Crystal & Symmetry & Case & Theory & Result \\
\hline
DyZr3N2 & I4/mmm & (001) surface & ML-DFT-PBEsol & work function 2.66 eV \\
CaRhRu & Imma, No. 74 & (101) face & ML-DFT (r2SCAN) & adsorption energy of H by r2SCAN -0.80 eV \\